CaSi on a 3C-SiC(110) substrate
functional: ML-r²SCAN
interface energy: 1.97 J/m²

Ti3TcO (P4/nmm)
functional: ML-PBEsol
formation energy: -1.36 eV per atom

Rb2ErInAs2O (C2/m), (10-1) slab, from the bulk band edges
functional: ML-HSE06
remark: 4f levels left out
ionization energy: 3.54 eV

Ta5Si3 on a c-BN(001) substrate
functional: ML-r2SCAN with HSE06 band edges
remark: this method failed a lab check
electron barrier: 3.10 eV

Ca2ZnN2(001) grown on cubic HfO2(110)
functional: ML-r2SCAN+rVV10 with HSE06 band edges
valence offset (film less substrate): 2.28 eV

Mo12Fe12P5 (F-43m)
functional: ML-r²SCAN
shear modulus: 105 GPa

monolayer phosphorene/Pt3Sn(111)
functional: ML-r2SCAN+rVV10
unrelaxed work of separation: 2.09 J/m²

Ba8Pd5Pt (I-4)
functional: ML-r²SCAN
formation energy: -0.56 eV per atom

Ca3Al2Ga4C6 (I4/mmm), interstitial H
functional: an ML model of the study of a defect (r2SCAN, against HSE06's band edges)
remark: further charges may be stable
defect's formation energy in mid-gap, under the growth that favours it: 0.63 eV

two-layer InThS3 slab
functional: ML-r2SCAN+rVV10
remark: this method failed a lab check
work of separation: 0.328 J/m²

vaterite-type gadolinium borate (C2/c)
functional: ML-HSE06, on the structure from r2SCAN
electronic permittivity in HSE06: 3.42

Y4Zn3Rh (Pmm2)
functional: ML-r²SCAN
plasma frequency: 3.12 eV